Estimated by a model fitted to DFT

## Er(0001) deposited on FeSe2(101)
ML-predicted r²SCAN+rVV10 results
remark: this method failed a lab check: work of separation
work of separation: 3.39 J/m²

## Ni2Si(001) deposited on SnNb2O6(100)
ML-predicted r²SCAN+rVV10 results
remark: this method failed a lab check: work of separation
work of separation: 1.22 J/m²

## Ir2P(110) deposited on LiTl(100)
ML-predicted r²SCAN+rVV10 results
work of separation: 2.45 J/m²

## FePd(001) deposited on NbPd3(001)
ML-predicted r²SCAN+rVV10 results
work of separation: 5.39 J/m²

## P63/mmc Ti(0001) on Im-3m Nb(110)
ML-predicted r²SCAN+rVV10 results
work of separation: 4.43 J/m²

## Nb(100) deposited on TiAl3(101)
ML-predicted r²SCAN+rVV10 results
work of separation: 3.83 J/m²

## Ru5Si3(010) deposited on CuGaS2(101)
ML-predicted r²SCAN+rVV10 results
remark: this method failed a lab check: work of separation
work of separation: 1.96 J/m²

## Sn(110) deposited on Rb2PtS2(001)
ML-predicted r²SCAN+rVV10 results
remark: this method failed a lab check: work of separation
work of separation: 0.39 J/m²

## SiS2(100) deposited on LiO(0001)
ML-predicted r²SCAN+rVV10 results
work of separation: 0.23 J/m²

## Fm-3m Ag(100) on Pm-3m Sc3InN(100)
ML-predicted r²SCAN+rVV10 results
work of separation: 2.13 J/m²

## LuIr2(111) deposited on Hf2S(0001)
ML-predicted r²SCAN+rVV10 results
work of separation: 5.19 J/m²

## LaZn(110) deposited on MnBi(10-10)
ML-predicted r²SCAN+rVV10 results
work of separation: 1.53 J/m²

## AgScO2(01-12) deposited on GaSb(110)
ML-predicted r²SCAN+rVV10 results
work of separation: 0.51 J/m²

## Bi2Al4O9(001) deposited on Cu3TaSe4(100)
ML-predicted r²SCAN+rVV10 results
work of separation: 0.61 J/m²

## Cmcm TiSi2(010) on Pca21 CoAsS(010)
ML-predicted r²SCAN+rVV10 results
remark: this method failed a lab check: work of separation
work of separation: 2.39 J/m²

## AlB2-type YSi2(11-20) deposited on FeNi3(110)
ML-predicted r²SCAN+rVV10 results
work of separation: 3.5 J/m²

## K(110) on MgWO4(−111) (wolframite structure)
ML-predicted r²SCAN+rVV10 results
remark: this method failed a lab check: a work of adhesion's change between two substrates
work of separation: 0.73 J/m²

## Hf(0001) on Mo-ended Mo2B(001) (CuAl2 structure)
ML-predicted r²SCAN+rVV10 results
remark: this method has passed no lab check, and failed one on pairs that react
work of separation: 4.75 J/m²

## Fe(110) deposited on V2AlC(10-10)
ML-predicted r²SCAN+rVV10 results
work of separation: 2.94 J/m²

## NaNO3(0001) deposited on Ba2TiSi2O8(100)
ML-predicted r²SCAN+rVV10 results
work of separation: 0.79 J/m²

## SrZnF4(101) deposited on Ag2BaS2(10-11)
ML-predicted r²SCAN+rVV10 results
work of separation: 0.8 J/m²

## MgAg(100) deposited on InPO4(010)
ML-predicted r²SCAN+rVV10 results
remark: this method failed a lab check: work of separation
work of separation: 2.19 J/m²

## Ca(001) on top of FeB-structured TiB(101)
ML-predicted r²SCAN+rVV10 results
remark: this method has passed no lab check, and failed one on pairs that react
work of separation: 2.23 J/m²

## Fdd2 Y3Ge5(011) on P63mc MoN(10-10)
ML-predicted r²SCAN+rVV10 results
work of separation: 2.63 J/m²

## Pb(111) on C(001) (diamond structure)
ML-predicted r²SCAN+rVV10 results
remark: this method failed its lab check
work of separation: 1.35 J/m²

## Pnma NdScO3(001) on R-3m Ba3Nb2O8(01-12)
ML-predicted r²SCAN+rVV10 results
work of separation: 1.41 J/m²

## Ga(010) on top of monoclinic tungsten trioxide-structured WO3(−101)
ML-predicted r²SCAN+rVV10 results
remark: this method failed a lab check: a work of adhesion's change between two substrates
work of separation: 0.89 J/m²

## MgPd(111) deposited on BaZnOS(010)
ML-predicted r²SCAN+rVV10 results
remark: this method failed a lab check: work of separation
work of separation: 1.02 J/m²

## Im-3m Fe(110) on Cmce KO(110)
ML-predicted r²SCAN+rVV10 results
remark: this method failed a lab check: work of separation
work of separation: 1.35 J/m²

## TiW(110) [bcc (110)] deposited on HgIn(11-20)
ML-predicted r²SCAN+rVV10 results
work of separation: 2.45 J/m²

## MgPd(110) deposited on MnIr(112)
ML-predicted r²SCAN+rVV10 results
work of separation: 3.22 J/m²

## Sm(0001) deposited on YPt2(111)
ML-predicted r²SCAN+rVV10 results
work of separation: 3.34 J/m²